Surrogate-model predictions

ML-predicted hybrid DFT (HSE06) gives a vacancy–Cl defect pair (V_{Ga}–Cl_{N}) in GaN (gallium mononitride) a binding energy (positive if they attract) (between neutral defects) of 6.89 eV.
estimated hybrid DFT (HSE06) gives a Sb–P defect pair (Sb_{Al}–P_{As}) in AlAs (aluminium arsenide) a binding energy (positive if they attract) (P_As(0) + Sb_Al(0) → P_As–Sb_Al(0)) of 0.42 eV.